The following values are all machine-learning estimates of the named functional's results, rather than calculations or measurements. Some random noise has been added.

Result for the dopant-decorated vacancy BeSe2V in diamond-cubic germanium (Fd-3m) (remark: all defects neutral), ML-predicted HSE06 hybrid DFT level, total vacancy-dopant binding energy: about 5.3 eV.
With ML-predicted HSE06 hybrid DFT, the pair binding energy (neutral defects, positive means attraction) for Cr on Si's site next to interstitial C in zinc-blende SiGe (F-43m, an ordered alloy) is about 2.4 eV.
For a system consisting of the sodium–carbon complex (Na_Si–C_i) in zincblende Si0.5Ge0.5 (F-43m, #216, atomically ordered alloy), the ML-predicted HSE06 hybrid DFT binding energy for neutral defects (positive means attraction) is 2.6 eV.
Note on a vacant site bordered by two Be in substitutional positions in diamond cubic Si (Fd-3m): total binding energy (energy released on assembling the neutral cluster from isolated neutral defects) with ML-predicted HSE06 hybrid DFT is 3.35 eV.
Question: For the S-Ga pair (S_i–Ga_Si) in zinc-blende Si0.5Ge0.5 (F-43m, No. 216, an ordered alloy), what is the pair binding energy (> 0 is attractive) for neutral pair from neutral constituents in ML-predicted HSE06 hybrid DFT? Answer: about 0.43 eV.
The ML-predicted HSE06 hybrid DFT functional places the vacancy-dopant cluster binding energy (amount by which the neutral cluster lies below all its isolated neutral parts) for the vacancy-dopant cluster SbSn3V in diamond-cubic Ge (Fd-3m, No. 227) at about 2.9 eV.
For a zinc–cadmium defect pair (Zn_Ge–Cd_Ge) in α-germanium, we find the ML-predicted HSE06 hybrid DFT E_b (neutral pair from neutral constituents, positive = bound) to be about 0.82 eV.
System: the Ga-Y pair (GaSi–YSi) in Si-I; functional: ML-predicted HSE06 hybrid DFT; binding energy Eb for neutral defects (energy released on pairing): 1.1 eV.
Based on ML-predicted HSE06 hybrid DFT, the E_bind for neutral pair from neutral constituents (energy cost of separating the pair) for a complex of Sr incorporated on the Ge sublattice and vanadium incorporated on the Si sublattice in zinc-blende Si₀.₅Ge₀.₅ (F4̄3m, ordered alloy structure) is estimated at 3.2 eV.
This section concerns a platinum interstitial defect neighboring yttrium at a substitutional site in Ge, whose E_bind (neutral pair from neutral constituents, energy cost of separating the pair) in ML-predicted HSE06 hybrid DFT is 2.70 eV.
Method: ML-predicted HSE06 hybrid DFT; property: E_bind (neutral defects, positive means attraction); structure: the Mn_Si–Ru_i center in zinc-blende Si0.5Ge0.5 (F-43m, atomically ordered alloy); value: about 1.8 eV.
